Machine-learning estimates, not calculations

orthorhombic Gd₃NbO₇(010)/cubic Cu₃VS₄(100) junction by ML-predicted r2SCAN+rVV10 → work of separation 0.86 J m⁻²
orthorhombic Pd₃S(001)/hexagonal Re(10-11) junction by ML-predicted r2SCAN+rVV10 → work of separation 3.98 J m⁻²
tetragonal Zr₅Te₄(100)/fcc Pt(110) junction by ML-predicted r2SCAN+rVV10 → work of separation 3.59 J m⁻²
trigonal IrGe₄(10-11)/marcasite-type CuSe₂(101) junction by ML-predicted r2SCAN+rVV10 → work of separation 0.96 J m⁻²